Machine-learning estimates, not calculations

At the ML-r2SCAN+rVV10 level, R-3m PtCoO2(0001) grown on R-3 NiTiO3(0001) (remark: this method failed a lab check: work of separation) shows a work of separation of 2.9 J/m². According to ML-r2SCAN+rVV10, Pm-3m YB6(110) on Cmc21 Sr2Nb2O7(010) (remark: this method failed a lab check: work of separation) has a work of separation of 1.96 J/m². At the ML-r2SCAN+rVV10 level, Pmmn TaNi3(100) grown on Cmcm SrSn(010) shows a work of separation of 1.94 J/m². According to ML-r2SCAN+rVV10, P4/mmm CoPt(001) grown on P-3m1 Ta2C(0001) has a work of separation of 6.09 J/m². According to ML-r2SCAN+rVV10, P4/mmm NbIr(101) on I-42m Ag2BaGeS4(001) (remark: this method failed a lab check: work of separation) has a work of separation of 2.04 J/m². According to ML-r2SCAN+rVV10, Fm-3m PbTe(100) on Fm-3m LiF(100) has a work of separation of 0.26 J/m². At the ML-r2SCAN+rVV10 level, Cmcm Ca3VN3(100) grown on Fm-3m PrN(100) shows a work of separation of 1.06 J/m². According to ML-r2SCAN+rVV10, Ca(001) on top of quartz-structured GeO2(0001) (remark: this method failed a lab check: a work of adhesion's change between two substrates) has a work of separation of 2.41 J/m². At the ML-r2SCAN+rVV10 level, Im-3m Ta(100) grown on R-3m Sb2Te3(0001) (remark: this method failed a lab check: work of separation) shows a work of separation of 2.68 J/m². At the ML-r2SCAN+rVV10 level, R-3m RbErS2(10-11) grown on P-3m1 SrMg2As2(0001) shows a work of separation of 0.5 J/m². At the ML-r2SCAN+rVV10 level, F-43m ZnTe(110) grown on F-43m NbFeSb(110) shows a work of separation of 1.99 J/m². At the ML-r2SCAN+rVV10 level, P63/mmc CuS(0001) on Fm-3m Au(110) shows a work of separation of 1.59 J/m². At the ML-r2SCAN+rVV10 level, P63/mmc NbSe2(0001) grown on I-42d AgInTe2(110) (remark: this method failed a lab check: work of separation) shows a work of separation of 0.27 J/m². According to ML-r2SCAN+rVV10, Fd-3m ZrW2(100) grown on Fm-3m Ir(110) has a work of separation of 6.5 J/m². According to ML-r2SCAN+rVV10, I-42d CuGaS2(110) grown on P-4m2 InGaAs2(100) [zincblende (110)] has a work of separation of 0.46 J/m². According to ML-r2SCAN+rVV10, Pm-3m RuAl(100) on Pnma FeB(110) has a work of separation of 5.4 J/m².